# Predictions of a model fitted to DFT for materials that may not exist (not calculations)

[ML-r²SCAN with HSE06's shift] amorphous Mg70Hf27Nb3 oxide (remark: a learned potential made the glass; this method failed a lab check): predicted Eg (Tauc) = 4.89 eV